Estimated by a model fitted to DFT

## diamond cubic silicon (space group Fd-3m, No. 227), H(Si)–P(Si) pair
ML-predicted hybrid DFT (HSE06) results
remark: shallow levels aren't counted
(0/1−) level's depth below the conduction band minimum: 0.18 eV

## tetragonal STO, N(O)–Na(Sr) pair
estimated hybrid DFT (HSE06) results
remark: shallow levels aren't counted
(1+/2−) level's depth below the conduction band minimum: 1.68 eV

## bixbyite In2O3 (space group Ia-3), Si on O's site next to interstitial Li
estimated hybrid DFT (HSE06) results
remark: shallow levels aren't counted
(1+/0) level's depth below the conduction band minimum: 0.45 eV

## alpha-quartz silica (space group P3_221, No. 154), Be(Si)–O(i) pair
ML-estimated hybrid DFT (HSE06) results
remark: shallow levels aren't counted
(1+/0) level's depth below the conduction band minimum: 6.63 eV

## 4H-silicon carbide, Cl(C)–I(Si) pair
surrogate hybrid DFT (HSE06) results
remark: shallow levels aren't counted
(4+/3+) level's depth below the conduction band minimum: 2.66 eV

## β-silicon nitride, B(Si)–Li(Si) pair
ML-estimated hybrid DFT (HSE06) results
remark: shallow levels aren't counted
(3−/4−) level's depth below the conduction band minimum: 2.21 eV

## hexagonal lanthana, Sr(La)–Mn(i) pair
ML-estimated hybrid DFT (HSE06) results
remark: shallow levels aren't counted
(0/1−) level's depth below the conduction band minimum: 1.65 eV

## wurtzite aluminum nitride, P(Al)–N(i) pair
ML-predicted hybrid DFT (HSE06) results
remark: shallow levels aren't counted
(3+/2+) level's depth below the conduction band minimum: 5.21 eV

## rutile tin dioxide, Al(Sn)–Ni(i) pair
estimated hybrid DFT (HSE06) results
remark: shallow levels aren't counted
(2+/1+) level's depth below the conduction band minimum: 2.28 eV

## cubic yttria, F(O)–Lu(Y) pair
ML-predicted hybrid DFT (HSE06) results
remark: shallow levels aren't counted
(1+/0) level's depth below the conduction band minimum: 0.61 eV

## monoclinic zirconium dioxide (space group P2_1/c, No. 14), Be(Zr)–P(O) pair
estimated hybrid DFT (HSE06) results
remark: shallow levels aren't counted
(3+/1+) level's depth below the conduction band minimum: 2.38 eV

## diamond (carbon), N(i)–Ni(i) pair
ML-predicted hybrid DFT (HSE06) results
remark: shallow levels aren't counted
(0/1−) level's depth below the conduction band minimum: 1.68 eV

## hafnia (space group Pca2_1, No. 29), C(O)–Lu(Hf) pair
ML-estimated hybrid DFT (HSE06) results
remark: shallow levels aren't counted
(0/1−) level's depth below the conduction band minimum: 2.74 eV

## β-gallium(III) oxide (space group C2/m, No. 12), V(Ga)–Co(i) pair
ML-predicted hybrid DFT (HSE06) results
remark: shallow levels aren't counted
(1−/2−) level's depth below the conduction band minimum: 0.28 eV

## zinc-blende Si0.5Ge0.5 (space group F-43m, No. 216), K(Ge)–Sb(Si) pair, chemically ordered alloy
estimated hybrid DFT (HSE06) results
remark: shallow levels aren't counted
(2+/1+) level's depth below the conduction band minimum: 1.05 eV

## α-aluminum oxide, Ta(Al)–Ti(Al) pair
ML-estimated hybrid DFT (HSE06) results
remark: shallow levels aren't counted
(2−/3−) level's depth below the conduction band minimum: 0.29 eV

## cubic Sc2O3 (space group Ia-3), Nb on Sc's site next to a vacancy of O
surrogate hybrid DFT (HSE06) results
remark: shallow levels aren't counted
(1−/2−) level's depth below the conduction band minimum: 0.39 eV

## cubic boron arsenide (space group F-43m, No. 216), P(As)–V(B) pair
surrogate hybrid DFT (HSE06) results
remark: shallow levels aren't counted
(2−/3−) level's depth below the conduction band minimum: 0.02 eV

## diamond-cubic germanium (space group Fd-3m, No. 227), B(Ge)–Cl(Ge) pair
ML-predicted hybrid DFT (HSE06) results
remark: shallow levels aren't counted
(2+/1+) level's depth below the conduction band minimum: 0.45 eV

## BN (space group F-43m), substitutional Zn impurity at the B site paired with the B vacancy
ML-predicted hybrid DFT (HSE06) results
remark: shallow levels aren't counted
(0/1−) level's depth below the conduction band minimum: 4.06 eV

## ordered Hf0.5Zr0.5O2 (space group Pc, No. 7), Mn(Zr)–W(Hf) pair, chemically ordered alloy
ML-estimated hybrid DFT (HSE06) results
remark: shallow levels aren't counted
(3+/2+) level's depth below the conduction band minimum: 4.78 eV

## rutile germania (space group P4_2/mnm, No. 136), Ag(Ge)–Si(Ge) pair
ML-predicted hybrid DFT (HSE06) results
remark: shallow levels aren't counted
(1+/0) level's depth below the conduction band minimum: 3.37 eV

## hafnon (hafnium silicate), Al(Si)–Si(O) pair
ML-estimated hybrid DFT (HSE06) results
remark: shallow levels aren't counted
(3+/1+) level's depth below the conduction band minimum: 4.06 eV

## wurtzite zinc oxide, Se(O)–C(i) pair
estimated hybrid DFT (HSE06) results
remark: shallow levels aren't counted
(2+/1+) level's depth below the conduction band minimum: 1.32 eV